At the ML-r²SCAN+rVV10 level, NaBeNiF4 (P21/m) shows an electron band mass of 13.2 m_e.